Neural-network predictions for known or invented materials (not first-principles results):

cubic LaSe(100)/orthorhombic P(010) contact | ML-r²SCAN+rVV10 with HSE06 band edges (remark: this method failed a lab check) | n-type Schottky barrier height: 0.2 eV
MgZnSe2 in Pna21, Ni on Mg's site | ML-r²SCAN+rVV10 with HSE06 band edges (remark: further charges may be stable) | (0/1+) thermodynamic transition level above the valence band edge: 0.4 eV
GaScCa₂S₅ in Cmc2₁, #36, Si substituting for Ga, under the most favorable growth conditions for the defect | ML-r²SCAN with HSE06 band edges (remark: further charges may be stable) | formation energy ΔEf with the Fermi level at the center of the bandgap: 0.1 eV
(100)-oriented HgAg₂GeSe₂S₂ surface in C2, #5 | ML-r2SCAN | valence band maximum below the vacuum level: 5.3 eV
Gd₂GeAt₂ in P3̄m1, #164 | ML-r²SCAN+rVV10 (remark: without LO-TO splitting) | maximum zone-center phonon frequency (no LO-TO splitting): 180 cm-1
(101̄)-oriented Ge₂P₄SeS₇ surface in P2₁/m, #11, from the bulk band edges | ML-r2SCAN | valence band maximum below the vacuum level: 5.8 eV
amorphous Mg59Si33B8 oxynitride with 26% N | ML-r²SCAN+rVV10 (remark: a learned potential made the glass) | density ρ: 2.8 g/cm^3
RuScH₅ in Cmcm, #63 | ML-r2SCAN | electron effective mass m*: 0.8 m_0
PdTiRb₄Br₄Cl₈ in C2/m, #12 | ML-r²SCAN+rVV10 | electron effective mass m*: 1.4 m_0
C₉H₆BrClS in P2₁/c, #14 | ML-r²SCAN+rVV10 | hole effective mass: 6 m_0
cubic GaAs(100) on a cubic GaAs(110) substrate, fit 4 | ML-r²SCAN+rVV10 with HSE06 band edges | VBM of the film relative to the substrate: 0.0 eV
junction between Zn₀.₄₃₇₅Cd₀.₅₆₂₅Se and Al₀.₆₂₅Ga₀.₃₇₅As₀.₆₈₇₅Sb₀.₃₁₂₅, pseudomorphic on Zn₀.₃₇₅Cd₀.₆₂₅Se(001) | ML-HSE06+SOC (remark: this method failed a lab check) | VBM of Zn₀.₄₃₇₅Cd₀.₅₆₂₅Se relative to Al₀.₆₂₅Ga₀.₃₇₅As₀.₆₈₇₅Sb₀.₃₁₂₅: -1.0 eV
MgHfF6 in Fm-3m | ML-r²SCAN+rVV10, averaged at 300 K | average hole effective mass: 4 m_0
GaKSb₂ in P4₂/mnm, #136 | ML-HSE06 | predicted VBM–CBM gap: 0.9 eV
AlCu₂Li in Cm, #8 | ML-r2SCAN (remark: without LO-TO splitting) | maximum zone-center phonon frequency (no LO-TO splitting): 413 cm-1
LaSiP₃ in P2₁/c, #14, O substituting for P, under the most favorable growth conditions for the defect | ML-r²SCAN with HSE06 band edges (remark: further charges may be stable) | formation energy ΔEf with the Fermi level at the center of the bandgap: 1.4 eV
C20H18N4 in P-1 | ML-r²SCAN+rVV10 | electron effective mass m*: 5 m_0
Nb3Au on amorphous ZrO2 | ML-r2SCAN (remark: a learned potential made the glass; this method failed a lab check) | effective work function: 4.0 eV
Nb(110) on V-ended SrVO3(001) (cubic perovskite structure) | ML-r²SCAN+rVV10 (remark: this method failed a lab check) | work of interfacial separation per unit area: 3.6 J m⁻²
La2PdSb2 in P63mc | ML-r²SCAN+rVV10 | predicted VBM–CBM gap: 0.0 eV
CrCo₂Li₃O₆ in P3̄m1, #164 | ML-r²SCAN+U | hole effective mass: 7 m_0
1L-GeSe/Au(100) | ML-r²SCAN+rVV10 with HSE06 band edges (remark: this method failed a lab check) | n-type Schottky barrier height: 1.0 eV
amorphous Te-Ge-As-Si-Sb (23 at.% Ge, 19 at.% As, 14 at.% Si and 6 at.% Sb, balance Te) | an ML model of a learned potential | density ρ: 4.9 g/cm^3
Fm-3m K2SiF6(111) on P3221 SiO2(10-10) | ML-r²SCAN+rVV10 with HSE06 band edges | VBM of K₂SiF₆ relative to SiO₂: -0.7 eV
AuBiS₂ in P1, #1, temp. 300 K | ML-r²SCAN+rVV10 | kL (no isotope scattering): 1.1 W m⁻¹ K⁻¹
GaTaO₄ (gallium orthotantalate) in P2/c, #13, O vacancy, under the most favorable growth conditions for the defect | ML-r²SCAN with HSE06 band edges (remark: further charges may be stable) | formation energy ΔEf with the Fermi level at the center of the bandgap: 0.3 eV
amorphous Nb0.6P0.4O2.5 on Ge | ML-r²SCAN with hybrid band edges (remark: a learned potential made the glass; this method failed a lab check) | electron barrier height: 1.4 eV
La3Bi5O12 in P1, at 300 K | ML-r²SCAN+U | kL (no isotope scattering): 1.3 W m⁻¹ K⁻¹
amorphous Zn7Te93 | ML-r²SCAN with HSE06's shift (remark: a learned potential made the glass; this method failed a lab check) | predicted optical band gap Eg from the Tauc plot: 0.5 eV
La3In on BeTe(110) | ML-r2SCAN | interfacial energy: -1.8 J m⁻²
NbSn2Bi in C2/m, (11-1) surface | an ML model of the study of adsorption in HSE06+D4 (starting from r²SCAN's structures) | HSE06+D4 adsorption energy of oxygen: -0.4 eV
ordered Cd₀.₇₅Zn₀.₂₅S in P4̄3m, #215, Li substituting for Zn | ML-HSE06 (remark: further charges may be stable) | (0/1+) thermodynamic transition level above the valence band edge: 0.2 eV